Estimates for ideal, clean interfaces

Calculations on PuBr3-type DyCl3(001)/orthorhombic InS(100) with ML-r²SCAN+rVV10 yield a W_sep of 0.28 J m-2.

With ML-r²SCAN+rVV10, we obtain for hexagonal NiAs(10-11)/tetragonal NbRu(101) a W_sep of 3.52 J m-2.

With ML-r²SCAN+rVV10, we obtain for tetragonal Nb3B2(100)/orthorhombic AuSn4(001) a W_sep of 2.52 J m-2.

Calculations on rhombohedral BiFeO3(11-20)/tetragonal AlGaAs2(112) [zincblende (110)] with ML-r²SCAN+rVV10 yield a W_sep of 1.74 J m-2.

Calculations on rhombohedral YOF(0001)/rhombohedral InF3(0001) with ML-r²SCAN+rVV10 yield a W_sep of 0.61 J m-2.

With ML-r²SCAN+rVV10, we obtain for monoclinic Al2O3(100)/sillenite-type Bi12GeO20(110) a W_sep of 0.53 J m-2.

Calculations on Pnma Cr3C(010) on Cmce Ga(001) with ML-r²SCAN+rVV10 yield a W_sep of 3.94 J m-2.

With ML-r²SCAN+rVV10, we obtain for cubic Ca(100)/C15 PrPt2(110) a W_sep of 2.58 J m-2.

Calculations on hexagonal Nb4AlC3(0001)/hexagonal GaN(0001)B with ML-r²SCAN+rVV10 (remark: this method failed a lab check: work of separation) yield a W_sep of 3.82 J m-2.

With ML-r²SCAN+rVV10, we obtain for P63/mmc Hf2S(0001) on Cmcm Nb2B3(111) a W_sep of 4.05 J m-2.

Calculations on hexagonal Tb(10-11)/hexagonal La(0001) with ML-r²SCAN+rVV10 yield a W_sep of 1.94 J m-2.

Calculations on bcc Cr(110)/face-centered cubic Au(100) with ML-r²SCAN+rVV10 yield a W_sep of 3.88 J m-2.